Values estimated by a neural network for known or invented materials (not calculations).

With ML-r2SCAN meta-GGA, we obtain for the ScAg/InGaAs2 (110) interface an interface energy E_int of -1.06 J m⁻². With ML-r2SCAN meta-GGA, we obtain for KScIr5Ge2 (Pmmn) a bulk modulus B0 of 83 GPa. With ML-r2SCAN meta-GGA, we obtain for a-Si0.44Al0.29Ta0.27O1.99 (remark: a learned potential made the glass) a predicted Eg including tail states of 3.76 eV. With ML-r2SCAN meta-GGA, we obtain for K6Ni2Hg4F21 (P422) a plasma frequency of 0.56 eV. Calculations on Cd2MgS3 (Imm2) with ML-r²SCAN+rVV10, without spin-orbit coupling, over all directions yield an electron effective mass of 0.218 m_0. With ML-r²SCAN+rVV10, we obtain for Cc Cu2SnS3(010) on Fm-3m ZrO2(111), fit 2 (remark: this method failed a lab check) an interface separation energy of 0.78 J m⁻². Calculations on In0.3125Al0.6875As0.0625P0.9375/SiGe (Ge content 37.5%) on GaAs(110) with ML-HSE06 + SOC (remark: this method failed a lab check) yield a conduction band offset (second layer relative to the first layer) of -0.22 eV. Calculations on Y3Nb7Ga25Ni2 (I4/mmm) with ML-r²SCAN, quasi-harmonic to first order yield an average linear CTE at 300 K (r2SCAN) of 11.3 ×10⁻⁶ K⁻¹. Calculations on the Hf (0001)–Sn-terminated Ti2SnC (0001) interface with ML-r²SCAN+rVV10 (remark: this method failed a lab check) yield a work of interfacial separation per unit area of 3.42 J m⁻². With ML-r2SCAN meta-GGA, we obtain for Y11Cu4Al9 (Cmmm) a predicted band gap of 0.00 eV. With ML-r²SCAN+rVV10, we obtain for the TaNi2TeBr bilayer (remark: this method failed a lab check) a separation work of 0.333 J m⁻². Calculations on Sr2RhZrO6 (Fm-3m) with ML-r2SCAN meta-GGA yield an elastic shear modulus of 90 GPa.